Machine-learning estimates for known or invented materials (not first-principles results).

With ML-r2SCAN+rVV10, we obtain for the hexagonal PtSb(10-10)/tetragonal BaAu2O4(110) interface (remark: this method failed a lab check) a work of separation of 1.76 J m-2.
Calculations on DyP2Ru2 (I4/mmm) with ML-r2SCAN yield a resistivity ρ at 300 K of 21.9 μΩ·cm.
With ML-r2SCAN, we obtain for Ba2Ge5Hf3O18 (P-6) an ε_elec from r2SCAN of 3.28.
Calculations on platinum dissolved at low concentration in Sc (P6_3/mmc) with ML-r2SCAN yield a dissolution energy from the elemental solute of -2.04 eV.
With an ML model of a learned potential, we obtain for amorphous As15Ge11Se74 a mass per unit volume of 4.07 g/cc.
Calculations on Ag2Ge2In7S5Sb4 (P1) with ML-HSE06+D3 yield an E_f of -0.27 eV atom⁻¹.
With ML-r2SCAN, we obtain for PtTe2 on AlGaAs2(001) a specific interface energy γi of 0.65 J m-2.
Calculations on monoclinic Y2SiO5(10-1) covered by tetragonal CoSn2(100) with ML-r2SCAN+rVV10 with HSE06 band edges (remark: this method failed a lab check) yield an electron injection barrier of 2.44 eV.
Calculations on P63mc ZnO(10-10) on Pnma Ca2GeO4(101), fit 2 with ML-r2SCAN+rVV10 with HSE06 band edges yield an Ev(ZnO) - Ev(Ca2GeO4) of 0.80 eV.
With ML-r2SCAN with HSE06 band edges, we obtain for Ni2In3 in contact with c-BN(110) (remark: this method failed a lab check) an electron injection barrier of 2.40 eV.
Calculations on AsS4 (C2/c) with ML-HSE06 yield a high-frequency dielectric constant of 4.87.
Calculations on a-C32Ge68 (mass density 2.487 g cm⁻³) with ML-r2SCAN+rVV10 (remark: a learned potential made the glass) yield an E-modulus of 141 GPa.